Estimated by a model fitted to DFT

{"compound": "zinc-blende SiGe", "system": "interstitial Ge paired with the P-on-Si substitution at nearest-neighbour distance, an ordered alloy", "method": "ML-estimated HSE06", "remark": "shallow levels aren't counted", "transition level above valence band (+1/0) [eV]": 0.9}
{"compound": "diamond (C)", "system": "Si at a site normally held by C next to one Mn atom in an interstitial position", "method": "estimated HSE06", "remark": "shallow levels aren't counted", "+2/+1 level relative to the VBM [eV]": 1.77}
{"compound": "BAs", "system": "H(i) carrying total charge +1, zinc-blende", "method": "ML-HSE06", "migration energy [eV]": 0.62}
{"compound": "orthorhombic Si2N2O", "system": "single Ta atom replacing Si directly beside C occupying one Si site", "method": "ML-predicted HSE06", "remark": "shallow levels aren't counted", "transition level above valence band (-1/-2) [eV]": 5.67}
{"compound": "4H-SiC", "system": "S on C's site next to Sb on C's site", "method": "surrogate HSE06", "binding energy (positive if they attract) (S_C(+1) + Sb_C(+1) → S_C–Sb_C(+2)) [eV]": -0.45}
{"compound": "ferroelectric orthorhombic HfO2", "system": "As occupying one Hf site and substitutional O on the Hf site side by side", "method": "ML-HSE06", "remark": "shallow levels aren't counted", "-7/-8 level, VBM-referenced [eV]": 5.73}
{"compound": "Si-I", "system": "single Li interstitial directly beside the C interstitial", "method": "ML-estimated HSE06", "binding energy, neutral complex from neutral partners [eV]": 1.34}
{"compound": "HfSiO4", "space_group": "I41/amd", "system": "complex of C on the Si site and Y replacing a Hf atom", "method": "ML-estimated HSE06", "binding energy (positive if they attract) (C_Si(+2) + Y_Hf(-1) → C_Si–Y_Hf(+1)) [eV]": 1.16}
{"compound": "β-Si3N4", "system": "interstitial Fe next to interstitial N", "method": "surrogate HSE06", "binding energy (positive if they attract) (Fe_i(0) + N_i(-2) → Fe_i–N_i(-2)) [eV]": 2.26}
{"compound": "bulk 2H-MoS2", "system": "Ti-on-Mo substitution immediately neighbouring Nb substituting for Mo", "method": "estimated HSE06", "binding energy of the neutral pair [eV]": -0.05}
{"compound": "anatase TiO₂", "system": "interstitial vanadium diffusion, 2+ charge state", "method": "ML-estimated DFT (r2SCAN)", "migration barrier [eV]": 1.06}
{"compound": "InGaZnO4", "space_group": "P2/m", "system": "nearest-neighbour configuration of a single Nb atom replacing Zn and Ba occupying one Ga site, an ordered alloy", "method": "surrogate HSE06", "binding energy (Fermi level at the valence band's top) [eV]": -0.5}
{"compound": "β-Ga2O3", "system": "Na atom occupying a Ga site beside a C_O substitution", "method": "ML-predicted HSE06", "binding energy evaluated at mid-gap [eV]": 4.08}
{"compound": "θ-Al2O3", "space_group": "C2/m", "system": "C_O-H_i complex", "method": "estimated HSE06", "binding energy associated with C_O(-2) + H_i(-1) → C_O–H_i(-3) [eV]": -0.75}
{"compound": "A-type La2O3", "system": "nearest-neighbour pair of Si substituting for La and one Re atom in place of a host La atom", "method": "estimated HSE06", "remark": "shallow levels aren't counted", "transition level above valence band (-1/-2) [eV]": 4.63}
{"compound": "wurtzite ZnO", "system": "C_O substitutional defect with the Zn vacancy as its nearest neighbour", "method": "ML-HSE06", "remark": "shallow levels aren't counted", "ε(+5/+4) referenced to the valence band edge [eV]": 0.19}
{"compound": "CoSi2", "space_group": "Fm-3m", "system": "Te hopping via vacancies, fluorite-type, on Si's site, paired with a vacancy of Si", "method": "ML-r2SCAN", "long-range migration barrier [eV]": 2.2}
{"compound": "monoclinic ZrO2", "space_group": "P21/c", "system": "nearest-neighbor pair of C substituting for Zr and Ba replacing a Zr atom", "method": "ML-estimated HSE06", "binding energy with the Fermi level at the host's own trapped hole's level [eV]": 0.83}
{"compound": "cubic BN", "system": "nearest-neighbour configuration of the O-on-N substitution and P at a site normally held by B", "method": "ML-predicted HSE06", "binding energy of the pair in charge state +3 [eV]": -2.52}
{"compound": "wurtzite GaN", "system": "interstitial iron beside a niobium atom occupying a gallium site", "method": "estimated HSE06", "remark": "shallow levels aren't counted", "thermodynamic charge transition level (+1/0) from the valence band [eV]": 2.72}
{"compound": "cuprite Cu2O", "system": "complex of a single Y atom replacing Cu and substitutional Ga on the Cu site at nearest-neighbour separation", "method": "estimated HSE06", "binding energy associated with Ga_Cu(+1) + Y_Cu(+1) → Ga_Cu–Y_Cu(+2) [eV]": 0.16}
{"compound": "zinc-blende AlAs", "system": "+3 state of the Cl_As–V_As complex", "method": "ML-estimated HSE06", "hopping barrier for long-range diffusion [eV]": 2.42}
{"compound": "cubic Y2O3", "space_group": "Ia-3", "system": "Be_Y substitution paired with a Ge_Y substitution", "method": "surrogate HSE06", "complex binding energy, Be_Y(-1) + Ge_Y(-2) → Be_Y–Ge_Y(-3) [eV]": 0.11}
{"compound": "zinc-blende InP", "space_group": "F-43m", "system": "1NN complex of interstitial Fe with Sn at a site normally held by In", "method": "surrogate HSE06", "remark": "shallow levels aren't counted", "ε(+2/+1) above the valence band maximum [eV]": 0.58}